Estimated by a model fitted to DFT

| Formula | Symmetry | System | Functional | Remark | Result |
|---|---|---|---|---|---|
| beta-Si3N4 | P63/m | nearest-neighbour pair of Zn occupying one Si site and a single Sn atom replacing Si | ML-estimated HSE06 | - | binding energy of the pair in charge state -2 -0.04 eV |
| Si-I | - | Pd_Si-Cu_i complex | ML-predicted HSE06 | shallow levels aren't counted | transition level above valence band (+1/0) 0.48 eV |
| GaSb-I | - | molybdenum atom occupying a gallium site next to interstitial hydrogen | ML-HSE06 | - | fixed-charge binding energy (q = +2) 0.05 eV |
| ZnTe | F-43m | interstitial Co next to interstitial Fe | estimated HSE06 | shallow levels aren't counted | 0/-1 thermodynamic level (from VBM) 2.16 eV |
| 4H-SiC | P63mc | 1NN complex of F at an interstitial site with Sc substituting for C | surrogate HSE06 | - | binding energy (positive if they attract) (Sc_C(+1) + F_i(+1) → Sc_C–F_i(+2)) 1.97 eV |
| monoclinic HfO2 | - | K on Hf's site next to Ti on Hf's site | ML-predicted HSE06 | shallow levels aren't counted | distance of the 0/-1 level below the conduction band 4.65 eV |
| alpha-Al2O3 | R-3c | B_Al-N_O complex | ML-HSE06 | - | energy lowering upon pairing, B_Al(+1) + N_O(+3) → B_Al–N_O(+4) 2.19 eV |
| C | Fd-3m | complex of B in place of one C atom and a Sc atom occupying a C site | ML-estimated HSE06 | shallow levels aren't counted | energy of the 0/-1 transition above the valence band top 2.62 eV |